- CaSn4Cr2O12 (C2): ML-r2SCAN+U+rVV10 CBM effective mass 0.41 m_0
- C7H4W2Cl2 (P212121): ML-r2SCAN+rVV10 CBM effective mass 4.4 m_0